# A fitted model's guesses for known or invented materials

[ML-r2SCAN with HSE06 band edges] film of ScPd2Ga on 3C-SiC(100) (remark: this method failed a lab check): Schottky barrier Φn = 0.53 eV
[ML-r2SCAN] Ca2GaRu (P4/mmm), (100) surface: surface energy = 0.81 J/m²
[ML-HSE06] ordered Ga0.25Al0.75N (Pm, no. 6), Si_Al defect (remark: further charges may be stable): (0/+) CTL above the VBM = 4.91 eV
[ML-r2SCAN+rVV10] Er2TlGe2AsO11 (P21, no. 4), (100) slab (remark: 4f levels left out): ionization energy = 7.32 eV
[ML-r2SCAN] MnTi2O5 (Cmcm, no. 63): r2SCAN-calculated ε_inf = 5.63
[ML-r2SCAN with HSE06 band edges] BaCaZnP2 (Cmc21, no. 36), Au_Zn defect (remark: further charges may be stable): (0/+) CTL above the VBM = 0.20 eV
[ML-r2SCAN] Na2Ge3P3 (C2/m, no. 12), (10-1) slab: ionization energy = 4.12 eV
[ML-r2SCAN+rVV10, averaged at 300 K] Ba5Gd8Zn4O21 (I4/m, no. 87): ⟨mh*⟩ = 1.91 m0